compound & symmetry & system & functional & remark & result \\
\hline
Al4Fe3Mn2 & I4/mmm, tetragonal & - & ML-r2SCAN, quasi-harmonic to first order & - & r2SCAN-calculated average linear thermal expansivity at room temperature 11.8 10⁻⁶/K \\
Tl3InAg4S4O13 & P21/m & - & ML-r2SCAN+rVV10 & - & m_e* 0.95 mₑ \\
Cd2SeTe2Zn & Cmc2_1, orthorhombic & at T = 300 K & ML-r2SCAN+rVV10 & - & lattice contribution to thermal conductivity in the isotopically pure limit 3.6 W m⁻¹ K⁻¹ \\
a-Ge0.7Ca0.3O1.7 gate dielectric on InGaAs2 & - & - & ML-r2SCAN with hybrid band edges & a learned potential made the glass; this method failed a lab check & conduction band offset of the insulator with respect to the semiconductor 1.83 eV \\
O12Pt2Ti5 & C2/m, monoclinic & - & ML-DFT-r2SCAN & without LO-TO splitting & top zone-centre optical mode 782 cm^-1 \\
AgCuY2 & Amm2, orthorhombic & - & ML-DFT-r2SCAN & - & formation energy from the elements -0.24 eV atom⁻¹ \\
BiO9SmW2 & Pnma, orthorhombic & - & ML-DFT-HSE06 & 4f levels left out & estimated band-gap energy 4.54 eV \\
TiAl on H-terminated diamond(111) & - & - & ML-DFT-r2SCAN & - & interface energy per unit area 0.84 J/m^2 \\